ML-r²SCAN gives the a-Al$_2$O$_3$–crystalline NiW interface (remark: a learned potential made the glass; this method failed a lab check) an effective work function of the metal on the dielectric of 4.4 eV.

ML-r²SCAN+rVV10 predicts that the Fm$\bar{3}$m CaO(100)/Fm$\bar{3}$m LiCl(100) interface (remark: this method failed a lab check) has a work per unit area to separate the interface into two free surfaces of 0.5 J/m².

ML-r²SCAN gives amorphous 55.6SnO$_2$–21.2In$_2$O$_3$–11.3Nb$_2$O$_5$–11.9MgO (mol%) (remark: a learned potential made the glass) a static dielectric constant of 16.

ML-r²SCAN+U and HSE06 gives NaCrTiO4 (Pmc21) a static ε$_r$ of 26.